Neither calculated nor measured, every value below is a machine-learned model's estimate of what the named method would find. Some random noise has been added.

Our ML-estimated HSE06 hybrid DFT estimate of the association energy (neutral pair from neutral constituents, positive if bound) for an O substitutional on N neighboring a Zr substitutional on B in zinc-blende boron nitride is 1.48 eV.
We report the ML-estimated HSE06 hybrid DFT association energy (neutral defects, positive = bound) for the W-Mn pair (W_i–Mn_i) in gallium mononitride (GaN) as 2.1 eV.
Density functional theory with ML-estimated HSE06 hybrid DFT puts the pairwise binding energy for the first-neighbour pair formed by one C atom in place of a host Mo atom and an added Nb atom on top of the layer in 1L MoSe2 (remark: all defects neutral) at 5.83 eV.
When a vacancy–boron defect pair (V_Ga–Bᵢ) in zinc-blende GaSb (F-43m) is treated with ML-estimated HSE06 hybrid DFT, the binding energy (neutral defects, positive = bound) is 3.5 eV.
In the ML-estimated HSE06 hybrid DFT description of a defect pair of Au in an interstitial position and a Cd-for-In substitution (Au_i–Cd_In) in ZB indium monophosphide, the E_bind (neutral pair from neutral constituents, energy cost of separating the pair) is about 1.18 eV.
In ML-estimated HSE06 hybrid DFT, the defect binding energy (pair and separate parts all uncharged, positive means bound) associated with the 1NN complex of the Si-on-Se substitution with O at a site normally held by Se in 1L WSe2 is -0.3 eV.
The ML-estimated HSE06 hybrid DFT number for the pairing energy (positive if bound) for neutral defects of a vacancy of Cd next to interstitial Al in zinc-blende CdTe (F-43m) is 3.9 eV.
ML-estimated HSE06 hybrid DFT predicts the Eb for neutral pair from neutral constituents (energy released on pairing) for the Ag-O pair (AgB–OAs) in cubic boron monoarsenide (F4̄3m) to be 2.8 eV.
Question: For a nearest-neighbor B<sub>i</sub>–Nb<sub>i</sub> pair in cubic scandium oxide, what is the binding energy (positive if they attract) (between neutral defects) in ML-estimated HSE06 hybrid DFT? Answer: about 0.9 eV.
Question: For the lanthanum-vacancy pair (La_Ti–V_O) in tetragonal strontium titanate, what is the binding energy (positive if they attract) (between neutral defects) in ML-estimated HSE06 hybrid DFT? Answer: 3.1 eV.
The ML-estimated HSE06 hybrid DFT result for the binding energy (separated minus paired, all defects neutral) of P occupying one Se site immediately neighbouring substitutional Li on the Mo site in 1L MoSe2 is about 0.5 eV.
In the case of an In–vacancy defect pair (In_Al–v_N) in wurtzite AlN, the pairing energy for neutral defects (positive means attraction) from ML-estimated HSE06 hybrid DFT is 1.78 eV.
Next is a substitutional Ti atom paired with Mo at an interstitial site in C (Fd-3m), where ML-estimated HSE06 hybrid DFT puts the pair binding energy (neutral defects, positive = bound) at 3.62 eV.
Modelling a complex of an O-on-As substitution and a W-on-B substitution in zinc-blende BAs with ML-estimated HSE06 hybrid DFT, one finds that the complex binding energy for neutral pair from neutral constituents (> 0 is attractive) is about 2.2 eV.
Note that the ML-estimated HSE06 hybrid DFT binding energy (positive if they attract) (between neutral defects) for the Au-Ni pair (Au_Zn–Ni_i) in ZnO is about 3.2 eV.
The ML-estimated HSE06 hybrid DFT data give the association energy (> 0 is attractive) for neutral defects for the Ga_B–Si_B complex in zincblende boron nitride as about 1.0 eV.
The value we adopt for the ML-estimated HSE06 hybrid DFT binding energy (positive if they attract) (between neutral defects) of the N-Sc pair (N_i–Sc_i) in zinc-blende ZnTe is 4.0 eV.
Density functional theory with ML-estimated HSE06 hybrid DFT puts the binding energy (positive if they attract) (between neutral defects) for the Bi–P complex (Bi_{O}–P_{O}) in baddeleyite (zirconium oxide) at 1.6 eV.
